Estimates from a network trained on simulations (not calculations):

BeBa on amorphous SiO2
functional: ML-r2SCAN meta-GGA
remark: a learned potential made the glass
unrelaxed W$_{sep}$: 2.65 J m⁻²

Mo3V on amorphous SiO2
functional: ML-r2SCAN meta-GGA
remark: a learned potential made the glass
unrelaxed W$_{sep}$: 1.89 J m⁻²